- BiSbO4 (bismuth antimonate) (C2/c, monoclinic), substitutional vanadium impurity at the Bi site: ML-r²SCAN with HSE06 band edges (remark: further charges may be stable) (0/-) thermodynamic transition level above the valence band edge 3.28 eV